Predictions of a model fitted to DFT for materials that may not exist:

[ML-r2SCAN meta-GGA] Pr₂Ta₂₄ReC₂₃ in Pnma, Pr–Re antisite pair, charge: 0: antisite pair formation energy (nearby sites) = 5.50 eV
[ML-r2SCAN meta-GGA] GeFe3Se4 in Pm-3m: formation energy = -0.15 eV atom⁻¹
[ML-r²SCAN, quasi-harmonic to first order] Zr₇Ni₇BiAs₇ in P1: average linear CTE at 300 K (r2SCAN) = 10.0 10⁻⁶/K
[ML-r2SCAN meta-GGA] Li5CoO4 in P2/c: formation energy = -1.82 eV atom⁻¹
[ML-r2SCAN meta-GGA] NbO on SiGe(110): interface energy = -0.04 J m⁻²
[ML-r²SCAN with HSE06's shift] a-Si-Nb-B-O-N (cation ratio Si:Nb:B = 58:26:16, N/(N+O) = 0.42) (remark: a learned potential made the glass; this method failed a lab check): estimated Tauc band gap = 3.42 eV
[ML-r2SCAN meta-GGA] ScMgAgGa in F4̄3m: bulk modulus B = 79 GPa
[ML-r2SCAN meta-GGA] SrPdAl₄ in Pmma: intraband plasma frequency = 3.56 eV
[ML-r2SCAN meta-GGA] RhV2 in P2/m: bulk modulus B = 219 GPa
[ML-r2SCAN meta-GGA] BaSrCa₂Pt in Pm: bulk modulus B = 19.1 GPa
[ML-r²SCAN+rVV10] Ca₅Te₄Po in I4̄m2, temperature: 300: isotopically pure average lattice thermal conductivity at 300 K (r2SCAN, BTE) = 4.8 W m-1 K-1
[an ML model of a dielectric-dependent hybrid + spin-orbit coupling] junction between β-Lu₂O₃ and β-(InₓGa₁₋ₓ)₂O₃ (x = 0.125) (substrate: β-AlIn₀.₂₅Ga₀.₇₅O₃(2̄01)) (remark: this method failed a lab check): band offset VBM(β-Lu₂O₃) − VBM(β-In₀.₂₅Ga₁.₇₅O₃) = 0.56 eV
[ML-r2SCAN meta-GGA] amorphous SiO2/HfO2 with an oxide layer of 50% Ca and 50% Ra (remark: a learned potential made the glass; this method failed a lab check; the HfO2 is largely crystalline): ΔVT = -1.051 V
[ML-r2SCAN meta-GGA] ScInRh₄ in F4̄3m, neutral Rh-site vacancy, Rh-rich: ΔEf = 1.23 eV
[ML-HSE06 + spin-orbit coupling] junction between In₀.₄₃₇₅Al₀.₅₆₂₅As₀.₅Sb₀.₅ and AlAs₁₋ₓSbₓ (x = 0.4375) (substrate: InP(001)) (remark: this method failed a lab check): band offset CBM(AlAs₀.₅₆₂₅Sb₀.₄₃₇₅) − CBM(In₀.₄₃₇₅Al₀.₅₆₂₅As₀.₅Sb₀.₅) = -0.02 eV
[ML-r²SCAN+U+rVV10] NiIn2GeO6 in Cm: estimated Eg = 1.51 eV
[ML-r²SCAN+rVV10 with HSE06 band edges] NiAl(110) on Al2SiO5(101) (andalusite structure): electron Schottky barrier = 2.74 eV
[ML-r²SCAN+rVV10] monolayer PdS2 on AuIn2(111): rigid work of separation = 0.52 J m⁻²
[an ML model of the study of a defect (r²SCAN+rVV10, against HSE06's band edges, with one trapped carrier's self-interaction removed)] Cd₄ZnTe₅ in R3m, Na on the Cd site (remark: further charges may be stable): defect formation energy E_f (EF at midgap, most favorable chemical potentials) = 0.40 eV
[ML-HSE06 hybrid DFT] Tl₃TcBr₇ in Cm: estimated Eg = 2.01 eV
[ML-r2SCAN meta-GGA] Cu₂LaFeO₄ in P3̄m1: isotopically pure average lattice thermal conductivity at 300 K (r2SCAN, BTE) = 7.1 W m-1 K-1
[ML-r²SCAN+rVV10] Ir(111) on Mo-ended Mo3Si(110) (A15 structure) (remark: this method failed a lab check): separation work = 5.31 J m⁻²
[ML-r²SCAN+rVV10] Ho2ZnSb4 in P-4m2: formation energy = -0.78 eV atom⁻¹
[an ML model of a dielectric-dependent hybrid + spin-orbit coupling] β-AlScO3/β-Al1.25Ga0.75O3 on β-Ga2O3(010) (remark: this method failed a lab check): band offset VBM(β-AlScO₃) − VBM(β-Al₁.₂₅Ga₀.₇₅O₃) = 0.11 eV
[ML-r2SCAN meta-GGA] a-HfO₂ with a Zr₃Sn overlayer (remark: a learned potential made the glass; this method failed a lab check): WF_eff = 3.52 eV
[ML-r2SCAN meta-GGA] amorphous Hf62Cu38 oxide (remark: a learned potential made the glass): static dielectric constant = 18.4
[ML-r2SCAN meta-GGA] RhAu3Al in P312: estimated Eg = 0.00 eV
[ML-r2SCAN meta-GGA] LiRh₄Sb in Cmmm, (131) surface: surface formation energy = 1.53 J m⁻²
[ML-r2SCAN meta-GGA] CaFe₈CoB₂Rh₂ in P2₁/m: resistivity ρ at 300 K = 34.1 μΩ·cm
[ML-r²SCAN+rVV10] a-SnGaOx (Sn:Ga = 87:13) (remark: a learned potential made the glass): density (d) = 6.46 g/cc
[ML-r2SCAN meta-GGA] K₂MgThS₄ in P2/m: bulk modulus B = 42.2 GPa
[ML-r²SCAN+rVV10] a-La₀.₆₈Te₀.₂₃Ga₀.₀₇Ti₀.₀₂Ox (remark: a learned potential made the glass): Young's modulus = 66 GPa